Estimates for ideal, clean interfaces

With surrogate r2SCAN+rVV10, we obtain for Pm-3m LuPd(100) on I41md NbAs(101) an interface separation energy of 3.37 J/m^2.
With surrogate r2SCAN+rVV10, we obtain for a film of TiRe(100) on CuSe<sub>2</sub>(010) an interface separation energy of 3.62 J/m^2.
With surrogate r2SCAN+rVV10, we obtain for a film of Cr<sub>3</sub>Si(110) on NaMgAs(001) (remark: this method failed a lab check: work of separation) an interface separation energy of 1.27 J/m^2.
With surrogate r2SCAN+rVV10, we obtain for a film of TaC(100) on ErAs(100) an interface separation energy of 1.25 J/m^2.